Estimated by a model fitted to DFT

Compound & Space group & System & Functional & Remark & Result \\
\hline
rock-salt MgO & - & oxygen vacancy next to potassium at an interstitial site (V(O)–K(i)) & ML-HSE06 & - & binding energy (positive if they attract) (v_O(+1) + K_i(+1) → v_O–K_i(+2)) -0.2 eV \\
zinc-blende ZnTe & - & interstitial zirconium (Zr(i)) diffusion, neutral charge state & estimated r2SCAN & - & migration barrier 1.36 eV \\
antiferrodistortive SrTiO3 & - & bromine incorporated on the oxygen sublattice next to gallium incorporated on the titanium sublattice (BrO–GaTi) & surrogate HSE06 & - & binding energy (positive if they attract) (Br_O(+3) + Ga_Ti(+1) → Br_O–Ga_Ti(+4)) 0.91 eV \\
diamond cubic Si & Fd-3m & Ag on Si's site next to interstitial Ni & estimated HSE06 & shallow levels aren't counted & transition level below conduction band (0/-1) 0.45 eV \\